Estimates for ideal, clean interfaces

[ML-predicted r2SCAN+rVV10] P-3m1 MgCl2(0001) on P4/nmm SrHBr(001): interfacial work of separation = 0.2 J/m2
[ML-predicted r2SCAN+rVV10] ZrSi (111)/Ti₂AlC (0001): interfacial work of separation = 3.75 J/m2
[ML-predicted r2SCAN+rVV10] cubic C (100)/CaS (100): interfacial work of separation = 1.24 J/m2
[ML-predicted r2SCAN+rVV10] VN (100)/ScAl₃ (100): interfacial work of separation = 2.48 J/m2
[ML-predicted r2SCAN+rVV10] TiW (111) [bcc (111)]/SrWO₄ (112) (remark: this method failed a lab check: work of separation): interfacial work of separation = 1.89 J/m2
[ML-predicted r2SCAN+rVV10] YH₂ (111)/HoMg (100): interfacial work of separation = 1.52 J/m2
[ML-predicted r2SCAN+rVV10] C40-structured VSi₂ (112̄1)/Ce (001) interface (remark: this method has passed no lab check, and failed one on pairs that react): interfacial work of separation = 2.96 J/m2
[ML-predicted r2SCAN+rVV10] Fdd2 Y3Ge5(010) on R-3 SbI3(01-12) (remark: this method failed a lab check: work of separation): interfacial work of separation = 1.13 J/m2